Values estimated by a neural network for real and hypothetical materials (not first-principles results)

According to ML-DFT (r2SCAN), Sr2In3AgPd2 [Cmme] has a plasma frequency of 4.29 eV.